| crystal | space group | theory | electron effective mass [m0] |
|---|---|---|---|
| Cs3K8Ta3Cr2Te16 | Pnma | ML-r2SCAN+rVV10 | 5.0 |
| SrFeAs2O7 | #14 | ML-r2SCAN+U | 0.48 |
| NdO(BrO3) | #39 | ML-r2SCAN+rVV10 | 1.17 |
| PbAl2Br8 | #12 | ML-r2SCAN+rVV10 | 1.27 |
| C12H14N4Si2 | #2 | ML-r2SCAN+rVV10 | 4.3 |
| C7H15N3O6 | P1 | ML-r2SCAN | 8.7 |
| AuNi3F7 | #150 | ML-r2SCAN+U | 1.04 |
| ThTiN2Te | #8 | ML-r2SCAN | 1.01 |